ML-r²SCAN+rVV10 predicts that CuAu(101) on PtSi(011) (MnP structure) (remark: this method failed a lab check) has a work of separation of 2.41 J m-2. ML-r2SCAN meta-GGA predicts that Nb2Ga2Cu3CaO12 [Pn-3] has a modulus of rigidity (G) of 108 GPa. ML-r2SCAN meta-GGA predicts that Tl2SnO3 [P21/m] has an effective hole mass of 0.87 m0. ML-DD-r²SCANH with spin-orbit coupling predicts that PuNp4S10 [C2/c] has an estimated band gap of 1.19 eV. ML-r2SCAN meta-GGA gives aluminum containing dissolved niobium at 400 kelvin a free energy change per solute atom on segregation from the bulk to grain boundaries of -0.39 eV. ML-r2SCAN meta-GGA predicts that amorphous SiO2/HfO2 with an oxide layer of 75% Al and 25% Mo (remark: a learned potential made the glass; this method failed a lab check; the HfO2 is largely crystalline) has a ΔV_th of 0.130 V. ML-r²SCAN+rVV10 predicts that CsLiZnTe2 [I-4m2] has a κ_L (avg., isotopically pure, 300 K, r2SCAN-BTE) of 1.88 W/(m·K). ML-r²SCAN+rVV10 predicts that Ge2WO5 [P21/c] has a K_0 of 23.5 GPa. ML-HSE06 hybrid DFT gives K2Hg2MgSnSb4 [C222] a formation energy from the elements of -0.31 eV atom⁻¹. ML-r²SCAN+rVV10 gives the interface between AgMg(110) and orthorhombic perovskite-type LaScO3(001) (remark: this method failed a lab check) a work of separation of 1.23 J m-2. ML-r2SCAN meta-GGA gives a (10-11)-oriented Ni8HfMg3 surface [R3] a surface energy of 1.95 J m-2. ML-r2SCAN meta-GGA gives Be3Sb on amorphous ZrO2 (remark: a learned potential made the glass) a work per unit area to separate the interface without relaxation of 2.41 J m-2. ML-r2SCAN meta-GGA gives rhodium containing dissolved zinc at 800 kelvin a free energy change per solute atom on segregation from the bulk to grain boundaries of -0.24 eV. ML-r2SCAN meta-GGA gives a neutral Pd vacancy in Au6Pd3Cr4Pa4 [Imm2] (Pd-rich growth conditions) an E_f of 1.79 eV. ML-r²SCAN with HSE06 band edges gives MoB on ZnO(0001) (remark: this method failed a lab check) an n-type Schottky barrier of -0.31 eV. ML-r²SCAN with HSE06 band edges gives a Tm dopant on a Hg site in HgNa2O2 [I4/mmm] (optimal growth conditions for forming the defect) (remark: further charges may be stable) a defect formation enthalpy with the Fermi energy at midgap of 3.00 eV.